Predictions of a model fitted to DFT for materials that may not exist

ML-r2SCAN+rVV10 run on CuAl(112̄) [C2/m]/Nb₃B₄(001) [Immm] interface finished: minimum atom–atom distance between film and substrate = 2.40 Å
ML-r2SCAN run on Pd₁₄GaZr (space group P4/mmm, No. 123) finished: density = 11.4 g/cm³
ML-r2SCAN run on CaY2Al2TcPd5 (space group Aea2) finished: ε_2 at 0.5 eV excluding the intraband (Drude) term = 78
ML-r2SCAN run on ScTaPd2Sn2 (space group Pmn21) finished: B/G ratio = 2.18